crystal & space group & system & method & remark & result \\
\hline
La3InS6 & R3 & S on In's site & ML-HSE & further charges may be stable & transition level ε(+1/0) measured from the VBM 1.1 eV \\
Ca38Cu2P4Pt14Pb9 & P-4m2 & - & ML-r²SCAN & - & shear modulus G 25 GPa \\
P-3m1 Ni2In3(01-11) on P63/mmc K3P(10-11), fit 3 & - & - & ML-r2SCAN+rVV10 with HSE06 band edges & this method failed a lab check & n-type barrier height 0.1 eV \\
Pt2GaGe & P-6m2 & - & ML-r²SCAN & - & bulk modulus B 160 GPa \\
K2RbPaF8 & I-4m2 & - & ML-r²SCAN & - & enthalpy of formation -3.7 eV atom⁻¹ \\
TaSi2Te2Ir & P4/nmm & - & ML-r²SCAN & - & bulk modulus B 43 GPa \\
amorphous Al36.9Sr7O43.8N12.3 & - & - & an ML model of a learned potential & - & density 3.3 g/cm^3 \\
PO2 & P21 & P_O + O_P antisite pair, charge: 0 & ML-r2SCAN+rVV10 & - & close anti-site pair energy 5.8 eV \\